Surrogate-model predictions

- α-Al2O3, Be on Al's site next to Cl on O's site: estimated HSE06 (remark: shallow levels aren't counted) transition level above valence band (+1/0) 0.83 eV
- m-HfO2, complex of Se at an O site and a Ni_i interstitial: ML-predicted HSE06 (remark: shallow levels aren't counted) 0/-1 thermodynamic level (from VBM) 5.26 eV